Typical ML-estimated elastic stiffness constant C12 of Ta0.01Ti0.99B1.97: 40 gigapascals

Typical ML-estimated thermal expansion coefficient of CoB2: 11 10⁻⁶/K

Typical ML-estimated effective electron mass of GaAs0.3Sb0.7: 0.052 m₀

Typical ML-estimated Debye temperature of CuBa2Ge3P4: 333 K